crystal, symmetry, system, method, remark, result
CoSi contact on BeTe(001), -, -, ML-r²SCAN, -, interfacial energy γ 2.1 J m-2
P63/mmc BaAgP(10-10) on Fm-3m BaO(100), -, -, ML-r²SCAN+rVV10 with HSE06 band edges, -, VBO (film relative to the substrate) 2.0 eV
V2Ga2In2O11, P321, -, ML-HSE06, -, estimated E_g 4.4 eV
Ta4Ga2O13, C2/m, (001) slab, ML-r²SCAN, -, E_surf 0.8 J m-2
amorphous Zr0.6Ho0.4O1.8 on InP, -, -, ML-r²SCAN with hybrid band edges, a learned potential made the glass; this method failed a lab check; 4f levels left out, ΔE_c (barrier for electrons) 2.3 eV
a-Ta0.6Ga0.4O2.1 deposited on Ga2AsP, -, -, ML-r²SCAN with hybrid band edges, a learned potential made the glass; this method failed a lab check, ΔE_c (barrier for electrons) 1.0 eV
Cs2Hf6N9, R-3, (0001) surface, ML-r²SCAN, -, E_vac − E_F 1.8 eV
Ba2MgGa, Amm2, -, ML-r²SCAN, -, shear modulus of elasticity 9 GPa
AlAu6Ca, P4/mmm, -, ML-r²SCAN, -, bulk modulus K 108 GPa
"Ta2O5-WO3-TiO2 glass (30.5 mol% WO3 and 16.8 mol% TiO2, balance Ta2O5)", -, -, ML-r²SCAN, a learned potential made the glass, ε(0) 18
MgV2O6(201) [C2/m] contacted by TiB2(10-11) [P6/mmm], -, -, ML-r²SCAN+rVV10 with HSE06 band edges, this method failed a lab check, electron barrier height 0.6 eV
Tb3AlSe6, Pnnm, "(010) surface, from the bulk band edges", ML-r²SCAN, 4f levels left out, IP 5.9 eV
Sr5GeBi2Sb6Te15, C2/m, -, ML-r²SCAN+rVV10, -, bulk modulus K 37 GPa
a-SiO2/thallium oxide/a-HfO2 heterostructure with an interlayer cation sheet density of 10.9×10¹⁴ cm⁻², -, -, ML-r²SCAN, a learned potential made the glass; this method failed a lab check; the HfO2 is largely crystalline, ΔV_th -1.16 V
GaCo5La12, Immm, -, ML-r²SCAN, -, bulk modulus K 37 GPa
MgAg2F4, Pbam, (100) slab, ML-r²SCAN, -, E_surf 0.6 J m-2
La4RuGa, C2/c, -, ML-r²SCAN, -, unscreened plasma frequency 2.2 eV
Co2AuF6, P4_2/mnm, -, ML-HSE06, -, high-frequency dielectric constant 3.1
Tl3Mn3MgI6Br5, C2/c, -, ML-r²SCAN+U+rVV10, -, estimated E_g 3.2 eV
"Ca0.5Pb0.5Zr0.5Hf0.5O3/SrHfO3 heterostructure, coherently strained to (001)-oriented LaScO3", -, -, an ML model of a dielectric-dependent hybrid with spin–orbit coupling, this method failed a lab check, CBO (second layer relative to the first layer) 0.4 eV
AuSn(10-11) [P6_3/mmc]/InSb(111)A [F-43m] stack, -, -, ML-r²SCAN+rVV10, this method failed a lab check, ideal work of separation (W_sep) 1.3 J m-2
Ru7Fe8AlTa7Zr, R-3m, -, ML-r²SCAN, -, estimated E_g 0.0 eV
AlB4As5, C2, (001) slab, ML-r²SCAN+rVV10, -, IP 5.0 eV
MoB contact on GaN(10-10), -, -, ML-r²SCAN with HSE06 band edges, this method failed a lab check, electron barrier height 0.9 eV
Ga2Si4O11, P1, -, ML-r²SCAN+rVV10, -, shear modulus of elasticity 35 GPa
KSrN3O6, R3, -, ML-r²SCAN, without LO-TO splitting, highest-frequency Γ mode without LO–TO splitting 1376 cm^-1
Zr3Rh4C6, R-3m, -, ML-r²SCAN, -, α_V/3 at 300 K 7 ×10⁻⁶ K⁻¹
Ir2YSi, P6_3/mmc, "neutral Si monovacancy, under silicon-rich conditions", ML-r²SCAN, -, energy of formation 3.7 eV
Co2Nb7, Cmmm, -, ML-r²SCAN, -, estimated E_g 0.0 eV
Gd3Li2SbO8, R-3m, -, ML-r²SCAN, -, ε_elec from r2SCAN 3.7
Ga19In19Sb14Te48 glass, -, -, ML-r²SCAN+rVV10, a learned potential made the glass, elastic modulus (E) 31 GPa
PdBi2/ML ZrS3 contact, -, -, ML-r²SCAN+rVV10 with HSE06 band edges, this method failed a lab check, electron barrier height 0.1 eV